These calculated values have been blurred a little, so none is exact

Si2N2O in Cmc21, Co migration by the interstitial mechanism, orthorhombic, charge 0, unpaired electrons: 1
functional: approximate DFT-r2SCAN
migration barrier E$_{m}$ in the [0 0 1] direction: 0.54 eV

α-quartz silica in P3$_{2}$21, C$_{\mathrm{O}}$–F$_{\mathrm{i}}$ center
functional: approximate DFT-HSE06
remark: C_O–F_i(-3) can rearrange into a lower defect; C_O–F_i(-3) may not be converged; C_O–F_i can rearrange into a lower defect; F_i can rearrange into a lower defect
pair binding energy (C$_{\mathrm{O}}$′′ + F$_{\mathrm{i}}$′ -> (C$_{\mathrm{O}}$–F$_{\mathrm{i}}$)′′′, positive if bound): -0.6 eV

zinc selenide, V$_{\mathrm{Se}}$–V$_{\mathrm{Zn}}$ center
functional: approximate DFT-HSE06
remark: the host may rearrange around v_Se–v_Zn(+2)
pair binding energy (V$_{\mathrm{Se}}^{••}$ + V$_{\mathrm{Zn}}^{×}$ -> (V$_{\mathrm{Se}}$–V$_{\mathrm{Zn}}$)$^{••}$, positive if bound): 0.97 eV

wurtzite beryllium oxide, diffusion of interstitial titanium, q=+4
functional: approximate DFT-r2SCAN
remark: In r2SCAN another form that isn't compact lies up to 0.1 eV below the one that the barrier counts from
energy barrier for migration within the (0 0 1) plane: 2.09 eV

aluminum nitride, O$_{\mathrm{N}}$–N$_{\mathrm{i}}$ center
functional: approximate DFT-HSE06
remark: O_N–N_i(+3) is lower with its parts further apart; the host may rearrange around O_N–N_i(+3)
pair binding energy (O$_{\mathrm{N}}^{•}$ + N$_{\mathrm{i}}^{••}$ -> (O$_{\mathrm{N}}$–N$_{\mathrm{i}}$)$^{•••}$, positive if bound): -2.05 eV

GaP in F-43m, Ag migration by the interstitial mechanism, zinc-blende, charge +1
functional: approximate DFT-r2SCAN
migration barrier in all three dimensions: 0.44 eV

SiC in F-43m, As migration by the vacancy mechanism, 3C, on Si's site, paired with a vacancy of Si, charge 0, unpaired electrons: 1
functional: approximate DFT-HSE06
migration barrier in all three dimensions: 4.56 eV

baddeleyite (zirconia), C$_{\mathrm{O}}$–Ca$_{\mathrm{Zr}}$ center
functional: approximate DFT-HSE06
ε(2-/4-) − E$_{v}$: 3.76 eV